These calculated values have been blurred a little, so none is exact.

For lanthanum at the hafnium position neighboring copper at an interstitial site in monoclinic HfO2, approximate PBE0 gives the transition level above valence band (+1/0) as 2.76 eV.
For the transition level above valence band (+2/+1) of titanium at the zirconium position neighboring an oxygen interstitial in monoclinic ZrO2 (P2_1/c), approximate HSE06 yields 0.7 eV.
The approximate PBE0 result for the transition level above valence band (-1/-2) of nitrogen at the oxygen position neighboring fluorine at an interstitial site in InGaZnO4 (P2/m, an ordered alloy) (remark: N_O–F_i can rearrange into a lower defect) is about 3.0 eV.
Turning to hafnium at the indium position neighboring zinc at the indium position in bixbyite In2O3, the approximate HSE06 transition level above valence band (+1/0) amounts to about 0.61 eV.
Question: For lutetium at the hafnium position neighboring tin at the hafnium position in monoclinic HfO2, what is the transition level above valence band (0/-1) in approximate r2SCAN? Answer: 0.35 eV.
Property: transition level above valence band (+6/+5); system: fluorine at the oxygen position neighboring nitrogen at the oxygen position in hexagonal La2O3 (remark: the host may rearrange around F_O–N_O(+6); F_O–N_O(+6) may not be converged; the host may rearrange around F_O–N_O(+5); F_O–N_O(+5) may not be converged); approximate HSE06 value: 0.98 eV.
For Zn on Ga's site next to Zn on Ga's site in zinc-blende GaP (F-43m), we find the approximate HSE06 transition level above valence band (0/-1) to be -0.40 eV.
Result for calcium at the gallium position neighboring scandium at the gallium position in alpha-GaN, approximate HSE06 level, transition level above valence band (0/-1): about 0.8 eV.
If you need the transition level above valence band (0/-2) for silicon at the aluminum position neighboring silicon at the aluminum position in wurtzite AlN (P6_3mc) (remark: at or just beyond a band edge in HSE06), approximate PBE0 gives about 6.13 eV.
We report the approximate HSE06 transition level above valence band (0/-1) for silicon at the gallium position neighboring the gallium vacancy in cubic GaP (remark: Si_Ga–v_Ga can rearrange into a lower defect) as 0.9 eV.
We report the approximate HSE06 transition level above valence band (-3/-4) for zinc at the gallium position neighboring the gallium vacancy in zinc-blende GaP (F-43m) (remark: Zn_Ga–v_Ga can rearrange into a lower defect) as about 1.78 eV.
Based on approximate HSE06, the transition level above valence band (-1/-2) for the germanium vacancy neighboring the silicon vacancy in zinc-blende SiGe (an ordered alloy) (remark: v_Ge–v_Si can rearrange into a lower defect) is estimated at about 0.45 eV.
This section concerns a substitutional palladium impurity neighboring hydrogen at an interstitial site in Si-I, whose transition level above valence band (+1/0) in approximate r2SCAN is about 0.76 eV.
The entry for Mg on Al's site next to a vacancy of Al in wurtzite AlN (P63mc) (remark: Mg_Al–v_Al can rearrange into a lower defect) records the approximate r2SCAN transition level above valence band (-1/-2) as 1.79 eV.
In this work, the transition level above valence band (-3/-4) for zinc at the gallium position neighboring the gallium vacancy in cubic GaSb at the approximate HSE06 level is about 0.4 eV.
